Machine-learning estimates, not calculations

ML-predicted HSE06 run on 4H-SiC, single K atom replacing C as a nearest neighbour of substitutional O on the C site (remark: shallow levels aren't counted) finished: +1/0 ionization level above the VBM = 1.5 eV
ML-HSE06 run on monoclinic HfO2, B on Hf's site next to a vacancy of O finished: binding energy with the Fermi level at mid-gap = 1.83 eV
surrogate HSE06 run on θ-Al2O3, Fe in interstitial configuration in the 0 charge state finished: migration barrier = 0.14 eV